{"compound": "Sr0.5Pb0.5Hf0.25Sn0.75O3–LaAlO3 heterointerface grown on SrTiO3(001)", "method": "an ML model of a dielectric-dependent hybrid with spin–orbit coupling", "remark": "this method failed a lab check", "band offset CBM(second layer) − CBM(first layer) [eV]": 0.65}